All values below are estimates from a machine-learned model of what the named method would give, not calculations or measurements. Some random noise has been added.

Q: What is the ML-estimated r2SCAN+rVV10 relaxed separation energy per unit area for the Ca(001)/WC-ended ζ-Fe2N-type W2C(110) interface after the addition of C at a coverage of 2.00 ML (remark: this method has passed no lab check, and failed one on pairs that react)? A: 1.8 J/m².
Note that the ML-estimated r2SCAN interfacial work of separation (both surfaces relaxed, impurity retained by the one that binds it more strongly) for Y(0001) bonded to β-YF3-type YF3(010) with H at an areal density of 8.1 nm^-2 in between (remark: not checked against measurements) is 1.1 J/m².
Evaluating the relaxed work of separation (cost per unit area of detaching the film, with the impurity on the more favourable face) for Pt3Sn(111) on rutile-type MgF2(101) with 3.0e14 Mg atoms per square centimetre where the two meet (remark: not checked against measurements) with ML-estimated r2SCAN gives 0.71 J/m2.
ML-estimated r2SCAN puts the relaxed separation work for the Cr(110)/GeO2(110) (rutile structure) boundary decorated with 1/2 ML of O (remark: not checked against measurements) at 0.7 J/m².
The ML-estimated r2SCAN data give the work of separation for the Cu(111)/rutile-type IrO2(101) interface with 2.0e14 atoms/cm² of O (remark: not checked against measurements) as 1.92 J/m2.
At the ML-estimated r2SCAN+rVV10 level, the relaxed work of separation for the NiAl(110)/WSi-ended W5Si3(110) (W5Si3 structure) interface with F impurities at 6.7e14 cm⁻² (remark: this method has passed no lab check, and failed one on pairs that react) is about 1.3 J/m2.
Using ML-estimated r2SCAN, we find that the relaxed work of separation for Au(111)/TaSi2(11-21) (C40 structure) with 6.1e14 atoms/cm² of N between film and substrate (remark: not checked against measurements) is 1.4 J/m².
For In(101) on SrO(001) (rock salt structure) with an amount of H equivalent to 0.85 ML between them (remark: this method failed a lab check: a work of adhesion's change between two substrates), the impurity-modified work of separation at the ML-estimated r2SCAN+rVV10 level of theory is about 0.5 J/m².
Going by ML-estimated r2SCAN+rVV10, the interfacial work of separation for the W(110)/wurtzite-type ZnO(10-10) interface after the addition of 7.0 H atoms per square nanometre (remark: this method failed a lab check: a work of adhesion's change between two substrates) should be 1.79 J/m2.
Estimated relaxed separation energy per unit area for Mo(110) on HfO2(111) (baddeleyite structure) with an amount of S equivalent to 0.57 ML between them (remark: not checked against measurements) (ML-estimated r2SCAN): about 0.0 J/m².
The predicted work of separation after relaxation for a film of Sn(100) on tetragonal zirconia-type ZrO2(001) with F impurities at 1.1e15 cm⁻² at the interface (remark: not checked against measurements), using ML-estimated r2SCAN, is 1.05 J/m².
